# Approximate values from a learned model for real and hypothetical materials (not simulated directly)

β-Al1.5Ga0.5O3/β-Al0.75In0.5Ga0.75O3 on β-Al1.5In0.25Ga0.25O3(001) was studied in an ML model of a dielectric-dependent hybrid+SOC (remark: this method failed a lab check), where its band offset CBM(β-Al0.75In0.5Ga0.75O3) − CBM(β-Al1.5Ga0.5O3) equals -1.34 eV.
monoclinic LaVFeSnP2O11 (P2_1) was studied in ML-r²SCAN+U, where its enthalpy of formation equals -2.60 eV per atom.
Within ML-r²SCAN and r²SCAN+rVV10, tetragonal Ba2ThS4 (I4/mmm) is found to have a static dielectric constant κ of 20.5.
monolayer PdS2 on VN(100) was studied in ML-r²SCAN+rVV10, where its unrelaxed work of adhesion equals 0.81 J/m2.
Within ML-r2SCAN, Al2TeO6 (P321) is found to have a Tr(κL)/3 of the isotopically pure material at 300 K (BTE, r2SCAN functional) of 17.9 W/m·K.
the interface of Zn0.8125Cd0.1875S0.25Se0.75 with Si0.96875Ge0.03125, coherently strained to (001)-oriented Si0.90625Ge0.09375 was studied in ML-HSE06+SOC (remark: this method failed a lab check), where its band offset CBM(Si0.96875Ge0.03125) − CBM(Zn0.8125Cd0.1875S0.25Se0.75) equals -0.17 eV.
Within ML-r2SCAN, monoclinic La2Sc3In4 (P2_1/c) is found to have a plasma frequency of 1.38 eV.
Within ML-r2SCAN, tetragonal FeRh5Al2 (P4/mmm) is found to have an estimated VBM–CBM gap of 0.00 eV.
Within ML-r2SCAN, the (100) face of monoclinic Ca3PbSn2Si3O15 (C2/c) is found to have a surface energy γ of 0.98 J/m2.
Within ML-r²SCAN+rVV10, 2L-CuSe2Cl (remark: this method failed a lab check) is found to have a work of separation W_sep of 0.284 J/m2.
Within ML-r2SCAN, trigonal Zr2Ga6SiPRh12 (P-31m) is found to have an estimated VBM–CBM gap of 0.00 eV.
Within ML-r²SCAN+rVV10, the Li(110)/Al2SiO5(101) (andalusite type) interface (remark: this method failed a lab check) is found to have a W_sep of 1.13 J/m2.